Surrogate-model predictions

{"compound": "cubic OsSi(100) covered by tetragonal Ca4As2O(001)", "method": "ML-estimated r2SCAN+rVV10", "work per unit area to separate the interface into two free surfaces [J/m2]": 2.6}
{"compound": "cubic CdS(110) covered by orthorhombic LaInO3(100)", "method": "ML-estimated r2SCAN+rVV10", "work per unit area to separate the interface into two free surfaces [J/m2]": 1.1}
{"compound": "cubic LaPt2(111) covered by TiSi2(010) [Fddd]", "method": "ML-estimated r2SCAN+rVV10", "work per unit area to separate the interface into two free surfaces [J/m2]": 3}
{"compound": "monoclinic TaS3(10-1) covered by hexagonal NbN(10-10)", "method": "ML-estimated r2SCAN+rVV10", "work per unit area to separate the interface into two free surfaces [J/m2]": 0.4}
{"compound": "P-4m2 AlInAs2(100) [zincblende (110)] on P-4m2 AlInP2(112) [zincblende (110)]", "method": "ML-estimated r2SCAN+rVV10", "work per unit area to separate the interface into two free surfaces [J/m2]": 2}
{"compound": "cubic AuZn(100) covered by tetragonal Ti4O5(101)", "method": "ML-estimated r2SCAN+rVV10", "work per unit area to separate the interface into two free surfaces [J/m2]": 3.1}
{"compound": "Co(0001)/Hf-terminated HfB2(0001) stack", "method": "ML-estimated r2SCAN+rVV10", "remark": "this method has passed no lab check, and failed one on pairs that react", "reversible work per unit area to separate the interface into two free surfaces [J/m2]": 5.2}
{"compound": "cubic ZrRu(100) covered by cubic RuAl(100)", "method": "ML-estimated r2SCAN+rVV10", "work per unit area to separate the interface into two free surfaces [J/m2]": 5.5}
{"compound": "hexagonal SrAgP(0001) covered by orthorhombic Cu3Ge(100)", "method": "ML-estimated r2SCAN+rVV10", "remark": "this method failed a lab check: work of separation", "work per unit area to separate the interface into two free surfaces [J/m2]": 1.1}
{"compound": "tetragonal TaP(101) covered by Td-TaIrTe4(001)", "method": "ML-estimated r2SCAN+rVV10", "work per unit area to separate the interface into two free surfaces [J/m2]": 0.8}
{"compound": "Fddd TiSi2(010) on C2/m As2Te3(001)", "method": "ML-estimated r2SCAN+rVV10", "remark": "this method failed a lab check: work of separation", "work per unit area to separate the interface into two free surfaces [J/m2]": 1.1}
{"compound": "cubic Fe(100) covered by B2 ErMg(100)", "method": "ML-estimated r2SCAN+rVV10", "work per unit area to separate the interface into two free surfaces [J/m2]": 2.9}
{"compound": "Rh(111)/B-terminated YB2(0001) stack", "method": "ML-estimated r2SCAN+rVV10", "remark": "this method has passed no lab check, and failed one on pairs that react", "reversible work per unit area to separate the interface into two free surfaces [J/m2]": 5.9}
{"compound": "Pm-3m RuAl(111) on P63/mmc PtSn(10-10)", "method": "ML-estimated r2SCAN+rVV10", "work per unit area to separate the interface into two free surfaces [J/m2]": 3.2}
{"compound": "γ′-Cu3Al(021) covered by tetragonal ZrAl3(001)", "method": "ML-estimated r2SCAN+rVV10", "work per unit area to separate the interface into two free surfaces [J/m2]": 2.9}
{"compound": "R-3m RbHoO2(0001) on P63mc InN(0001)B", "method": "ML-estimated r2SCAN+rVV10", "work per unit area to separate the interface into two free surfaces [J/m2]": 1}